Estimated by a model fitted to DFT

1. ZrTe3(001) on NbFeSb(100): surrogate r2SCAN+rVV10 (remark: this method failed a lab check: work of separation) work of separation per unit area 1.59 J/m²
2. Pm-3n Mo3Ge(100) on I4/mmm In(110): surrogate r2SCAN+rVV10 work of separation per unit area 2.78 J/m²
3. R-3m LiPb(11-20) on Pm-3m BaMoO3(100): surrogate r2SCAN+rVV10 work of separation per unit area 1.29 J/m²
4. cubic ZrO2(110) on ZnSiN2(010): surrogate r2SCAN+rVV10 work of separation per unit area 1.67 J/m²
5. Pnma Pt2Ge3(001) on I4/m Nb21S8(100): surrogate r2SCAN+rVV10 work of separation per unit area 3.05 J/m²
6. C2/m Ta2Te3(20-1) on I-42m Zr3GeO8(101): surrogate r2SCAN+rVV10 (remark: this method failed a lab check: work of separation) work of separation per unit area 0.41 J/m²
7. ScNi2(111) on LiTl(100): surrogate r2SCAN+rVV10 work of separation per unit area 2.16 J/m²
8. Ti2C(100) on Y2C(0001): surrogate r2SCAN+rVV10 work of separation per unit area 2.33 J/m²
9. YZn(100) on Ru4Si3(001): surrogate r2SCAN+rVV10 work of separation per unit area 3.37 J/m²
10. PrMg(110) on YIr2(110): surrogate r2SCAN+rVV10 work of separation per unit area 3.51 J/m²
11. NiSi(001) on CaCd2Sb2(0001): surrogate r2SCAN+rVV10 (remark: this method failed a lab check: work of separation) work of separation per unit area 1.31 J/m²
12. Zr3GeO8(001) on HfSe2(0001): surrogate r2SCAN+rVV10 work of separation per unit area 0.27 J/m²